Estimated by a model fitted to DFT

Calculations on the HfS3(001) [P21/m]/SiO2(01-11) [P3221] interface with ML-r2SCAN+rVV10 yield a work of separation W_sep of 0.18 J/m².

With ML-r2SCAN+rVV10, we obtain for wolframite-structured MgWO4(010) covered by Cu3Au(111) (remark: this method failed a lab check: a work of adhesion's change between two substrates) a work of separation W_sep of 0.67 J/m².

With ML-r2SCAN+rVV10, we obtain for B-type pentoxide-structured Nb2O5(100) covered by Ta(110) (remark: this method failed a lab check: a work of adhesion's change between two substrates) a work of separation W_sep of 3.29 J/m².

With ML-r2SCAN+rVV10, we obtain for the Zr2Se(010) [Pnnm]/Ge2Sb2Te5(0001) [P-3m1] interface (remark: this method failed a lab check: work of separation) a work of separation W_sep of 1.9 J/m².

Calculations on the PdHg(110) [P4/mmm]/LaRh(010) [Cmcm] interface with ML-r2SCAN+rVV10 yield a work of separation W_sep of 2.05 J/m².

Calculations on the Ta2AlC(0001) [P63/mmc]/Hf3Ge(100) [P42/n] interface with ML-r2SCAN+rVV10 yield a work of separation W_sep of 4.3 J/m².

Calculations on BaO-terminated cubic perovskite-structured BaSnO3(001) covered by Os(0001) with ML-r2SCAN+rVV10 (remark: this method failed a lab check: a work of adhesion's change between two substrates) yield a work of separation W_sep of 0.76 J/m².

Calculations on Zr-terminated orthorhombic perovskite-structured CaZrO3(010) covered by La(001) with ML-r2SCAN+rVV10 (remark: this method failed a lab check: a work of adhesion's change between two substrates) yield a work of separation W_sep of 1.48 J/m².

With ML-r2SCAN+rVV10, we obtain for the WC(11-20) [P-6m2]/Ta2Si(112) [I4/mcm] interface a work of separation W_sep of 5.52 J/m².

Calculations on the Pt2Si(100) [I4/mmm]/Al(111) [Fm-3m] interface with ML-r2SCAN+rVV10 yield a work of separation W_sep of 3.04 J/m².

With ML-r2SCAN+rVV10, we obtain for the ZrO2(110) [Fm-3m]/Ba2BiSbO6(10-14) [R-3] interface a work of separation W_sep of 2.1 J/m².

With ML-r2SCAN+rVV10, we obtain for Ir(111) on CdF2(110) (fluorite structure) (remark: this method failed a lab check: a work of adhesion's change between two substrates) a work of separation W_sep of 1.08 J/m².

Calculations on the Ca2Si(001) [Pnma]/MgWO4(110) [P2/c] interface with ML-r2SCAN+rVV10 yield a work of separation W_sep of 1.55 J/m².

Calculations on the TmIn3(100) [Pm-3m]/TiSi(210) [Pnma] interface with ML-r2SCAN+rVV10 yield a work of separation W_sep of 2.03 J/m².

With ML-r2SCAN+rVV10, we obtain for the Zr(10-11) [P63/mmc]/ScF3(110) [Pm-3m] interface (remark: this method failed a lab check: work of separation) a work of separation W_sep of 1.43 J/m².

Calculations on the Cs(110) [Im-3m]/Li2CeP2(10-11) [P-3m1] interface with ML-r2SCAN+rVV10 (remark: this method failed a lab check: work of separation) yield a work of separation W_sep of 0.59 J/m².

With ML-r2SCAN+rVV10, we obtain for the ScB2(0001) [P6/mmm]/InGa3N4(010) [Cm] [wurtzite (11-20)] interface (remark: this method failed a lab check: work of separation) a work of separation W_sep of 3.25 J/m².

Calculations on the CaTe(100) [Fm-3m]/SnO2(100) [P42/mnm] interface with ML-r2SCAN+rVV10 yield a work of separation W_sep of 0.64 J/m².

Calculations on the PdTe2(0001) [P-3m1]/YH2(111) [Fm-3m] interface with ML-r2SCAN+rVV10 yield a work of separation W_sep of 1.58 J/m².

With ML-r2SCAN+rVV10, we obtain for I4/mcm Zr2Si(001) on P4/nmm AgLaOS(001) (remark: this method failed a lab check: work of separation) a work of separation W_sep of 2.47 J/m².

Calculations on Fm-3m TiN(100) on Fm-3m BaF2(110) with ML-r2SCAN+rVV10 (remark: this method failed a lab check: work of separation) yield a work of separation W_sep of 0.64 J/m².

With ML-r2SCAN+rVV10, we obtain for the WP2(021) [Cmc21]/Ti(0001) [P63/mmc] interface a work of separation W_sep of 4.55 J/m².

Calculations on Ca(001) on BaSO4(100) (baryte structure) with ML-r2SCAN+rVV10 (remark: this method failed a lab check: a work of adhesion's change between two substrates) yield a work of separation W_sep of 0.97 J/m².

With ML-r2SCAN+rVV10, we obtain for the PdCoO2(0001) [R-3m]/CuGaTe2(110) [I-42d] interface (remark: this method failed a lab check: work of separation) a work of separation W_sep of 2.56 J/m².